1. hexagonal Er3AgSiS7 in P63, #173: ML-r2SCAN largest thickness-shear coupling k² 14.2 %
2. BaBe2S3 in Pm: ML-r2SCAN and PBEsol+U largest thickness-shear coupling k² 0.8 %
3. Ba2CaP2 in Cmc21: ML-r2SCAN+rVV10 and r2SCAN largest thickness-shear coupling k² 1.7 %
4. monoclinic Tl3Cu2F7 in C2, #5: ML-r2SCAN+U and HSE06 largest thickness-shear coupling k² 2.9 %
5. triclinic ZnAlGaSeS3 in P1, #1: ML-r2SCAN largest thickness-shear coupling k² 0.7 %
6. Se3H3MnNaO6 in P213: ML-r2SCAN+U+rVV10 and HSE06 largest thickness-shear coupling k² 1.2 %
7. Gd5Nb2O12 in C2: ML-r2SCAN+U and HSE06 largest thickness-shear coupling k² 1.6 %
8. chalcopyrite MgSnSb2: ML-r2SCAN+rVV10 and r2SCAN largest thickness-shear coupling k² 0.0 %
9. orthorhombic ordered Ca2Ta0.5Nb0.5N3 in Cmc21, #36: ML-r2SCAN largest thickness-shear coupling k² 21.0 %
10. orthorhombic ordered Mg0.5Cd0.5Te in Pmc21, #26: ML-r2SCAN+rVV10 and r2SCAN largest thickness-shear coupling k² 1.5 %
11. orthorhombic CaCdTe2 in Amm2, #38: ML-r2SCAN+rVV10 and r2SCAN largest thickness-shear coupling k² 8.1 %
12. tetragonal Sr8Mg12Te5Se10O5 in I-42m, #121: ML-r2SCAN largest thickness-shear coupling k² 1.5 %